Values estimated by a neural network for materials that may not exist

The (211) surface plane of LiFeNi (Imma) was studied in ML-RPBE, where its adsorption energy of C by RPBE equals 1.72 eV.

The (100) surface plane of Sn2O9P2 (Pnma) was studied in ML-RPBE, where its adsorption energy of O by RPBE equals 3.14 eV.